Please note that all values here are machine-learned estimates of the indicated method's results, not actual calculations or measurements. Some random noise has been added.

What does surrogate r2SCAN give for the interfacial segregation energy of the Ta interstitial at the CrGe (FeSi type)/Si(111) interface (remark: an idealized interface)? -1.80 eV.
With surrogate r2SCAN, the interfacial segregation energy (energy at the preferred interface site, taking the semiconductor interior as zero) for Re on Si(110) with the Mg-on-Si substitution at the interface (remark: an idealized interface) is about -3.4 eV.
The minimum segregation energy (interface minus semiconductor interior, at the most favourable site) for substitutional C on the Si site at the SiGe(001) face beneath a layer of amorphous Dy2O3 (remark: an idealized interface; a learned potential made the glass), according to surrogate r2SCAN, is about -0.9 eV.
What does surrogate r2SCAN give for the segregation energy of the TiIr/Si(001) interface with the Cr_i defect (remark: an idealized interface)? -2.05 eV.
For the interface segregation energy (referenced to the dopant inside the semiconductor, negative if the best interface site attracts it) for an interface between Ir2Si (Co2Si type) and Ge(110) containing the C interstitial (remark: an idealized interface), the surrogate r2SCAN value is -3.10 eV.
The entry for the Na_i defect in the interfacial region of Rh2P/SiGe(110) (remark: an idealized interface) records the surrogate r2SCAN solute segregation energy (energy with the dopant at its preferred interface site less that with it in the semiconductor) as about -1.2 eV.
Estimated segregation energy (negative when the best interface site is more stable than a site inside the semiconductor) for an interstitial Ag atom at the junction of amorphous Ta0.7Ga0.3O2.2 and Si(001) (remark: an idealized interface; a learned potential made the glass) (surrogate r2SCAN): -0.6 eV.
